# Machine-learning estimates for materials that may not exist

[ML-RPBE] cubic HfO(100) (#225): DFT-RPBE adsorption energy E_ads of H = -0.4 eV
[an ML model of the study of adsorption in HSE06 (starting from r2SCAN's structures)] rhombohedral TiNb2In2(0001) (#166): HSE06-calculated sulfur adsorption energy ΔE_S = -1.0 eV